interface of SrₓCa₁₋ₓTiO₃ (x = 0.5) with LaₓY₁₋ₓScO₃ (x = 0.5) on CaZr₀.₅Ge₀.₅O₃(001) by an ML model of a dielectric-dependent hybrid + SOC (remark: this method failed a lab check) -> E_c(La₀.₅Y₀.₅ScO₃) - E_c(Sr₀.₅Ca₀.₅TiO₃) 2.63 eV